Machine-learning estimates, not calculations

{"compound": "wurtzite GaN", "space_group": "P63mc", "system": "interstitial Ni next to interstitial vanadium (V, which isn't a vacancy)", "method": "ML-predicted DFT-HSE06", "association energy for neutral pair from neutral constituents (positive means attraction) [eV]": 0.72}
{"compound": "polar orthorhombic HfO2", "system": "Fe interstitial as a nearest neighbour of La occupying one Hf site", "method": "ML-predicted HSE06", "remark": "shallow levels aren't counted", "+2/+1 thermodynamic level below the CBM [eV]": 4.03}
{"compound": "4H-SiC", "system": "Fe on Si's site next to O on C's site", "method": "ML-predicted HSE06", "remark": "shallow levels aren't counted", "+2/+1 charge-state transition energy above the VBM [eV]": 0.06}
{"compound": "monoclinic ZrO2", "system": "P substituting for O paired with interstitial F at nearest-neighbour distance", "method": "ML-HSE06", "binding energy of the pair in charge state -2 [eV]": 0.22}
{"compound": "HfZrO4", "space_group": "Pc", "system": "nearest-neighbor pair of a C atom at an interstitial site and substitutional Mn on the Zr sublattice, an ordered alloy", "method": "surrogate HSE06", "remark": "shallow levels aren't counted", "transition level for -4/-5 relative to the VBM [eV]": 4.86}